## La2Sc2P2S13 [C2/c]
ML-r2SCAN results
zero point energy: 45.8 meV/atom

## NaNd2WO6 [P21/c]
ML-r2SCAN results
zero point energy: 58.8 meV/atom